Estimated by a model fitted to DFT

estimated r2SCAN run on CdTe, interstitial Nb atom with charge 0, zinc-blende finished: migration barrier = 0.95 eV
ML-estimated r2SCAN run on TiO2 [P42/mnm], Zn substituting Ti and migrating via a Ti vacancy [-6], rutile finished: energy barrier for diffusion (excluding formation) = 1.54 eV
ML-estimated r2SCAN run on polar orthorhombic HfO2, In_Hf-V_Hf pair carrying total charge -5 finished: migration enthalpy = 2.41 eV
estimated HSE06 run on Y3Al5O12, interstitial W, q = +1, garnet finished: hopping barrier for long-range diffusion = 1.27 eV
estimated r2SCAN run on BeO [P63mc], interstitially diffusing N with charge +1, wurtzite finished: migration barrier = 2.16 eV
estimated r2SCAN run on Y2O3 [Ia-3], Co migration by the interstitial mechanism, bixbyite, charge +3 finished: rate-limiting migration barrier = 1.49 eV
ML-estimated r2SCAN run on SiC, +1 state of interstitial Ta atoms, 4H finished: diffusion barrier = 2.41 eV
ML-estimated HSE06 run on bixbyite In2O3, In-site Mn with an adjacent In vacancy, q = -1 finished: migration energy = 2.63 eV
ML-predicted HSE06 run on ZrO2, substitutional Cl on the O sublattice diffusing with a O vacancy, q = +3, tetragonal finished: long-range migration barrier = 1.26 eV
surrogate HSE06 run on GaP [F-43m], Sn interstitial in the +2 charge state, zinc-blende finished: migration barrier = 1.39 eV
ML-r2SCAN run on ZnO, interstitial Pd atoms with charge +2, wurtzite finished: long-range migration barrier = 1.03 eV
ML-HSE06 run on BAs, Nb_i in charge state +3, zinc-blende finished: migration barrier = 2.79 eV
ML-predicted r2SCAN run on GaAs, S interstitial in the +2 charge state, zinc-blende finished: migration energy = 1.12 eV
ML-estimated r2SCAN run on ZnTe, Ti(i) in the +4 charge state, zinc-blende finished: migration barrier = 1.46 eV
estimated r2SCAN run on diamond, Cd atom at an interstitial site carrying total charge +2 finished: energy barrier for diffusion (excluding formation) = 2.56 eV
surrogate HSE06 run on zinc-blende ZnS, Ge on the Zn site paired with a Zn vacancy, q = 0 finished: activation energy for migration = 1.9 eV
surrogate r2SCAN run on InP [F-43m], 0 state of He_i, zinc-blende finished: migration barrier = 0.82 eV
estimated HSE06 run on GaN, Zr_int carrying total charge +3, wurtzite finished: migration barrier = 1.63 eV
estimated r2SCAN run on BN, Cu interstitial, q = +2, hexagonal finished: migration barrier = 0.28 eV
ML-predicted r2SCAN run on La2O3 [P-3m1], +1 state of Re_La bound to a nearest-neighbour La vacancy, hexagonal finished: migration enthalpy = 2.59 eV
ML-r2SCAN run on InGaZnO4 [P2/m], B in interstitial configuration in charge state +1, ordered crystalline finished: long-range migration barrier = 1.28 eV
ML-HSE06 run on Sc2O3 [Ia-3], +1 state of the interstitial Pt atom, bixbyite finished: rate-limiting migration barrier = 1.49 eV
ML-r2SCAN run on LiTaO3, vacancy-assisted Se on O sites (with V_O), q = +2, rhombohedral finished: migration energy = 2.38 eV
ML-r2SCAN run on Al2O3, Ta in interstitial configuration carrying total charge 0, θ-phase finished: migration barrier = 0.69 eV
surrogate r²SCAN run on rock-salt titanium nitride, vacancy-mediated vanadium diffusion on the nitrogen sublattice finished: migration barrier = 3.53 eV
estimated r2SCAN run on InGaAs2 [P-4m2], diffusing Si interstitials in the +4 charge state, ordered zinc-blende finished: migration enthalpy = 1.52 eV
ML-r2SCAN run on SrTiO3 [I4/mcm], -3 state of N_i, tetragonal finished: long-range migration barrier = 1.64 eV
surrogate r2SCAN run on orthorhombic Si2N2O, Ti atom at an interstitial site with charge +3 finished: diffusion barrier = 0.98 eV
ML-predicted r2SCAN run on ZrSiO4 [I41/amd], zinc migration by the interstitial mechanism, zircon-type, charge 0 finished: rate-limiting migration barrier = 0.34 eV
surrogate HSE06 run on zinc-blende ZnSe, diffusing S interstitials with charge 0 finished: activation energy for migration = 0.72 eV
ML-r2SCAN run on GeO2 [P42/mnm], P migration by the interstitial mechanism, rutile, charge -1 finished: long-range migration barrier = 1.56 eV
estimated r2SCAN run on SiGe [F-43m], O migration by the interstitial mechanism, ordered zinc-blende, charge -2 finished: kinetic barrier to long-range diffusion = 1.76 eV